MgV6Cu7 (C2/m); ML-r2SCAN meta-GGA; plasma energy: 2.64 eV
Cs4AgAs2 (R-3m); ML-r2SCAN meta-GGA; plasma energy: 1.18 eV
Zr3Sc5Co9Ru3 (R-3m); ML-r2SCAN meta-GGA; plasma energy: 2.36 eV
GaSn2 (C2/m); ML-r2SCAN meta-GGA; plasma energy: 9.02 eV
La2PtGa10 (I4/mmm); ML-r2SCAN meta-GGA; plasma energy: 3.63 eV
Y3Th2Ge3Sb7 (P-6m2); ML-r²SCAN+rVV10; plasma energy: 3.93 eV
CaLa2Rh (R-3m); ML-r2SCAN meta-GGA; plasma energy: 2.82 eV
Zr3CNS (P-3m1); ML-r²SCAN, from the Fermi surface; mean intraband plasma frequency: 3.49 eV
Co2CuGa3 (P63mc); ML-r2SCAN meta-GGA; plasma energy: 3.49 eV
Ti3Be2VW (C2); ML-r2SCAN meta-GGA; plasma energy: 2.33 eV
Ag4Ni4Ga (Pmma); ML-r2SCAN meta-GGA; plasma energy: 4.49 eV
Mg3InNi2Sn (C2/m); ML-r2SCAN meta-GGA; plasma energy: 4.49 eV
CoZn4CuGa2 (P21); ML-r2SCAN meta-GGA; plasma energy: 3.62 eV
ordered Hf1.5Zr0.5N (C2/m); ML-r2SCAN meta-GGA; Drude plasma frequency calculated with r2SCAN: 3.02 eV
Sc3Cu2Ag4 (C2/m); ML-r2SCAN meta-GGA; plasma energy: 4.05 eV
Mn6CuPt8Au (C2); ML-r2SCAN meta-GGA; plasma energy: 3.30 eV
Be2V30Sn3As5 (P-1); ML-r2SCAN meta-GGA; plasma energy: 1.60 eV
La16Hf3MgGa12 (Pmm2); ML-r2SCAN meta-GGA; plasma energy: 1.62 eV
NiCu3Zn4 (P4/mmm); ML-r2SCAN meta-GGA; plasma energy: 7.91 eV
TbCo3Ga2 (P6/mmm); ML-r2SCAN meta-GGA; plasma energy: 2.92 eV
TbRhAl (Pnma); ML-r2SCAN meta-GGA; plasma energy: 3.57 eV
Ti2WRu5B2 (P4/mbm); ML-r2SCAN meta-GGA; plasma energy: 2.72 eV
HfTaW14 (Cmmm); ML-r2SCAN meta-GGA; plasma energy: 6.08 eV
LaCu2Al4 (Pnma); ML-r2SCAN meta-GGA; plasma energy: 3.41 eV
SrCu5As3 (Cmcm); ML-r2SCAN meta-GGA; plasma energy: 3.34 eV
SrV16W2 (C2/m); ML-r2SCAN meta-GGA; plasma energy: 2.27 eV
BaMg5 (F-43m); ML-r2SCAN meta-GGA; plasma energy: 3.28 eV
AgAu4Bi (F-43m); ML-r2SCAN meta-GGA; plasma energy: 3.97 eV
SrIrY3 (P4/nmm); ML-r2SCAN meta-GGA; plasma energy: 2.13 eV
Y7Mg21AlZn11 (F-43m); ML-r2SCAN meta-GGA; Drude plasma frequency calculated with r2SCAN: 2.36 eV
FeRu2Ir3 (P21/m); ML-r2SCAN meta-GGA; plasma energy: 3.70 eV
Hf2In2N (Fmm2); ML-r2SCAN meta-GGA; Drude plasma frequency calculated with r2SCAN: 4.14 eV